IrGe7O16 (space group C2); ML-r2SCAN (remark: without LO-TO splitting); highest-frequency Γ mode without LO–TO splitting 953 cm^-1
barium chlorate (space group Fdd2); ML-r²SCANh (remark: without LO-TO splitting); highest-frequency Γ mode without LO–TO splitting 1069 cm^-1
Sc$_{3}$Pt$_{2}$ (space group Cm); ML-r2SCAN (remark: without LO-TO splitting); highest-frequency Γ mode without LO–TO splitting 252 cm^-1
ScAl$_{2}$COSb (space group R$\bar{3}$m); ML-r2SCAN (remark: without LO-TO splitting); highest-frequency Γ mode without LO–TO splitting 688 cm^-1
Fr$_{2}$NaTlF$_{6}$ (space group Fm$\bar{3}$m); ML-r2SCAN (remark: without LO-TO splitting); highest-frequency Γ mode without LO–TO splitting 434 cm^-1
LaIrSbO$_{6}$ (space group P1); ML-r2SCAN (remark: without LO-TO splitting); highest-frequency Γ mode without LO–TO splitting 711 cm^-1
CaNi2As2 (space group P3221); ML-r2SCAN (remark: without LO-TO splitting); highest-frequency Γ mode without LO–TO splitting 279 cm^-1
Pd$_{2}$TeSe$_{3}$ (space group P3m1); ML-r²SCAN+rVV10 (remark: without LO-TO splitting); highest-frequency Γ mode without LO–TO splitting 236 cm^-1
Hg3ZnS4 (space group Cmcm); ML-r2SCAN (remark: without LO-TO splitting); highest-frequency Γ mode without LO–TO splitting 313 cm^-1
Li$_{6}$CoOF$_{6}$ (space group C2/m); ML-r²SCAN+U (remark: without LO-TO splitting); highest-frequency Γ mode without LO–TO splitting 591 cm^-1
Np2Cu4AtIO8 (space group P4/mmm); ML-r2SCAN (remark: without LO-TO splitting); highest-frequency Γ mode without LO–TO splitting 653 cm^-1
Ba$_{6}$Al$_{3}$FeCo$_{2}$O$_{18}$ (space group P4/mmm); ML-r²SCAN+U (remark: without LO-TO splitting); highest-frequency Γ mode without LO–TO splitting 693 cm^-1
HfGeP (space group P$\bar{6}$2m); ML-r2SCAN (remark: without LO-TO splitting); highest-frequency Γ mode without LO–TO splitting 341 cm^-1
Ba$_{3}$SrCo$_{2}$Bi$_{2}$O$_{10}$ (space group R$\bar{3}$m); ML-r²SCAN+U (remark: without LO-TO splitting); highest-frequency Γ mode without LO–TO splitting 710 cm^-1
MgAs2F12 (space group P-1); ML-r²SCAN+rVV10 (remark: without LO-TO splitting); highest-frequency Γ mode without LO–TO splitting 766 cm^-1
BaCrSi$_{4}$O$_{3}$N$_{5}$ (space group Cmc2$_{1}$); ML-r2SCAN (remark: without LO-TO splitting); highest-frequency Γ mode without LO–TO splitting 1153 cm^-1